Surrogate-model predictions for possibly hypothetical materials

According to ML-r2SCAN meta-GGA, amorphous La74Si26 oxide (remark: a learned potential made the glass) has a formation energy of -3.47 eV per atom.